At the ML-r2SCAN+rVV10 with HSE06 band edges level, monolayer WSSe (Se side down) on NiSi2(110) (remark: this method failed a lab check) shows an electron barrier of 1.45 eV.
According to ML-r2SCAN+rVV10 with HSE06 band edges, the IrTe2–monolayer PdS2 interface (remark: this method failed a lab check) has an electron barrier of 0.95 eV.
According to ML-r2SCAN+rVV10 with HSE06 band edges, the Ti(10-11)–monolayer Sb2Te3 interface (remark: this method failed a lab check) has an electron barrier of -0.14 eV.
According to ML-r2SCAN+rVV10 with HSE06 band edges, the NiTe2–monolayer WSSe (S side down) interface (remark: this method failed a lab check) has an electron barrier of 0.64 eV.
At the ML-r2SCAN+rVV10 with HSE06 band edges level, the PdTe2–monolayer BiOBr interface (remark: this method failed a lab check) shows an electron barrier of -0.07 eV.
At the ML-r2SCAN+rVV10 with HSE06 band edges level, the Ag(111)–monolayer α-In2Se3 (tetrahedral In down) interface (remark: this method failed a lab check) shows an electron barrier of 0.17 eV.
At the ML-r2SCAN+rVV10 with HSE06 band edges level, the CoSi2(111)–monolayer Bi2Se3 interface (remark: this method failed a lab check) shows an electron barrier of -0.55 eV.
According to ML-r2SCAN+rVV10 with HSE06 band edges, the CuZn(110)–monolayer BiOCl interface (remark: this method failed a lab check) has an electron barrier of -0.12 eV.
At the ML-r2SCAN+rVV10 with HSE06 band edges level, the Ti(0001)–monolayer HfSe2 interface (remark: this method failed a lab check) shows an electron barrier of 0.32 eV.
At the ML-r2SCAN+rVV10 with HSE06 band edges level, monolayer PbI2 on Co(10-10) (remark: this method failed a lab check) shows an electron barrier of -0.10 eV.
At the ML-r2SCAN+rVV10 with HSE06 band edges level, the Ir(100)–monolayer SnSe interface (remark: this method failed a lab check) shows an electron barrier of 0.59 eV.
At the ML-r2SCAN+rVV10 with HSE06 band edges level, the Au(111)–monolayer GaSe interface (remark: this method failed a lab check) shows an electron barrier of 1.03 eV.
At the ML-r2SCAN+rVV10 with HSE06 band edges level, monolayer GaTe on PdTe2 (remark: this method failed a lab check) shows an electron barrier of 1.03 eV.
According to ML-r2SCAN+rVV10 with HSE06 band edges, the WSi2(110)–monolayer WSe2 interface (remark: this method failed a lab check) has an electron barrier of 0.63 eV.
At the ML-r2SCAN+rVV10 with HSE06 band edges level, the Ru(0001)–monolayer MoSSe (Se side down) interface (remark: this method failed a lab check) shows an electron barrier of 0.93 eV.
At the ML-r2SCAN+rVV10 with HSE06 band edges level, the TiS2–monolayer MoSSe (S side down) interface (remark: this method failed a lab check) shows an electron barrier of 1.40 eV.
According to ML-r2SCAN+rVV10 with HSE06 band edges, monolayer HfSe2 on NiSi2(110) (remark: this method failed a lab check) has an electron barrier of 0.30 eV.
According to ML-r2SCAN+rVV10 with HSE06 band edges, monolayer phosphorene on RuO2(110) (remark: this method failed a lab check) has an electron barrier of 0.35 eV.
According to ML-r2SCAN+rVV10 with HSE06 band edges, the Sb(01-12)–monolayer Bi2Se3 interface (remark: this method failed a lab check) has an electron barrier of -0.73 eV.
According to ML-r2SCAN+rVV10 with HSE06 band edges, the ZrSiSe–monolayer PdSe2 interface (remark: this method failed a lab check) has an electron barrier of 1.24 eV.
At the ML-r2SCAN+rVV10 with HSE06 band edges level, monolayer MoSi2N4 on Pd(110) (remark: this method failed a lab check) shows an electron barrier of 0.45 eV.
At the ML-r2SCAN+rVV10 with HSE06 band edges level, the AuAl2(111)–monolayer ZrS3 interface (remark: this method failed a lab check) shows an electron barrier of 0.18 eV.
At the ML-r2SCAN+rVV10 with HSE06 band edges level, monolayer MoSSe (S side down) on VS2 (remark: this method failed a lab check) shows an electron barrier of 1.11 eV.
According to ML-r2SCAN+rVV10 with HSE06 band edges, the Fe(100)–monolayer MoSSe (S side down) interface (remark: this method failed a lab check) has an electron barrier of 0.54 eV.